Estimated by a model fitted to DFT

| crystal | theory | remark | work of separation [J/m2] |
|---|---|---|---|
| hexagonal YCu5(10-10)/tetragonal TiSb2(110) junction | estimated r²SCAN+rVV10 | - | 2.24 |
| hexagonal TaS2(0001)/cubic YbIn(100) junction | estimated r²SCAN+rVV10 | - | 2.43 |
| orthorhombic Ni2Ge(001)/TiO2(110) [P42/mnm] junction | estimated r²SCAN+rVV10 | this method failed a lab check: work of separation | 1.18 |
| tetragonal NiSi3P4(102)/rhombohedral AlF3(01-12) junction | estimated r²SCAN+rVV10 | - | 0.54 |
| hexagonal Ti(0001)/cubic LaH2(111) junction | estimated r²SCAN+rVV10 | - | 2.31 |
| cubic ThTe(110)/cubic Ta(100) junction | estimated r²SCAN+rVV10 | - | 2.73 |
| hexagonal Hf5Al3N(0001)/rhombohedral SmSI(0001) junction | estimated r²SCAN+rVV10 | this method failed a lab check: work of separation | 1 |
| hexagonal Ru(10-10)/cubic CaO(100) junction | estimated r²SCAN+rVV10 | this method failed a lab check: work of separation | 1.16 |
| hexagonal Hf5Ge3(10-10)/monoclinic LaTaO4(001) junction | estimated r²SCAN+rVV10 | this method failed a lab check: work of separation | 2 |
| Pm-3m NdB6(111) on Pm-3m YPd3(111) | estimated r²SCAN+rVV10 | - | 3.18 |
| Fd-3m LiGa(100) on Cmmm BiTi8O7(010) | estimated r²SCAN+rVV10 | - | 1.29 |
| cubic Mo(111)/hexagonal RhTe(10-10) junction | estimated r²SCAN+rVV10 | - | 2.79 |